Values estimated by a neural network for real and hypothetical materials (not first-principles results).

Formula; Symmetry; System; Functional; Remark; Result
Bi4MgO10W; P21/c; -; ML-r2SCAN; -; mean electron mass 0.98 electron masses
AuCoSi2; P21/m; interchange of one Co atom and one Au atom, charge: 0; ML-r2SCAN; -; energy to exchange two nearby atoms 1.26 eV
LaPt3Si2; C2/m; -; ML-r2SCAN; -; bulk modulus 157 GPa
SnSe2 monolayer on an IrO2(110) electrode; -; -; ML-r²SCAN+rVV10; -; unrelaxed work of separation 0.70 J/m²
film of tetragonal XeIF7(110) on cubic Ge(111); -; -; ML-r²SCAN+rVV10; this method failed a lab check; work of separation 1.64 J/m²
CaIn4Ni; Pmma; -; ML-r2SCAN; -; bulk modulus 61 GPa
Cr2Na2S6Ti; Pm; Ag interstitial defect; an ML model of the study of a defect (r²SCAN+rVV10, against HSE06's band edges); further charges may be stable; defect's formation energy in mid-gap, under the growth that favours it 0.72 eV
monolayer Bi2Te3 on Ti(0001); -; -; ML-r²SCAN+rVV10; -; unrelaxed work of separation 3.75 J/m²
glassy Ge16Te14Se70; -; -; ML-r2SCAN; a learned potential made the glass; static dielectric constant 10.8
Sr2CuGa3; Fmmm; -; ML-r2SCAN; -; energy of formation -0.43 eV per atom
amorphous Si79Al14Y7 oxynitride with 34% N; -; -; ML-r²SCAN with HSE06's shift; "a learned potential made the glass; this method failed a lab check"; estimated Tauc gap 5.20 eV
PdSe2 monolayer on a Pd(111) electrode; -; -; ML-r²SCAN+rVV10 with HSE06 band edges; this method failed a lab check; electron barrier 1.03 eV